Machine-learning estimates, not calculations

Q: What does ML-r²SCAN+rVV10 give for Pca21 HfO2(210) on Pbcn MgNb2O6(100)?
A: The ideal work of separation (W_sep) is 2.2 J/m^2.

Q: What does ML-r²SCAN+rVV10 give for P-3m1 AgScSe2(10-10) on P63mc ZnO(0001)B?
A: The ideal work of separation (W_sep) is 1 J/m^2.

Task: estimate the ML-r²SCAN+rVV10 result for Ir(100) (Fm-3m) covered by Ta3Al2C(100) (P4132).
Answer: ideal work of separation (W_sep) 5.5 J/m^2

Q: What does ML-r²SCAN+rVV10 give for C(100) (Fd-3m) covered by TeO3(01-12) (R-3c)?
A: The ideal work of separation (W_sep) is 2.4 J/m^2.

Task: estimate the ML-r²SCAN+rVV10 result for Tl(0001) deposited on NbO(110) (remark: this method has passed no lab check, and failed one on pairs that react).
Answer: separation work 1.7 J/m^2

Task: estimate the ML-r²SCAN+rVV10 result for CdP2(100) (Pna21) covered by In(110) (I4/mmm) (remark: this method failed a lab check: work of separation).
Answer: ideal work of separation (W_sep) 0.8 J/m^2

Q: What does ML-r²SCAN+rVV10 give for I4/mmm Na2HgO2(001) on I-4 BPO4(100)?
A: The ideal work of separation (W_sep) is 0.3 J/m^2.

Q: What does ML-r²SCAN+rVV10 give for Se(10-10) (P3121) covered by NbGa3(101) (I4/mmm) (remark: this method failed a lab check: work of separation)?
A: The ideal work of separation (W_sep) is 1.9 J/m^2.

Q: What does ML-r²SCAN+rVV10 give for Ta(110) (Im-3m) covered by ScPd3(111) (Pm-3m)?
A: The ideal work of separation (W_sep) is 4.3 J/m^2.

Q: What does ML-r²SCAN+rVV10 give for Ir(001) deposited on rutile-structured TiO2(101) (remark: this method failed a lab check: a work of adhesion's change between two substrates)?
A: The separation work is 2.1 J/m^2.

Q: What does ML-r²SCAN+rVV10 give for P42/mnm CrO2(101) on R-3m PtCoO2(01-12)?
A: The ideal work of separation (W_sep) is 1.8 J/m^2.

Task: estimate the ML-r²SCAN+rVV10 result for LaYO3(110) (Pnma) covered by Ta2C(10-10) (P-3m1) (remark: this method failed a lab check: work of separation).
Answer: ideal work of separation (W_sep) 2.7 J/m^2